ML-r²SCAN and r²SCAN+rVV10 gives RbBrCl4 (C2/c) an ε_s of 6.9.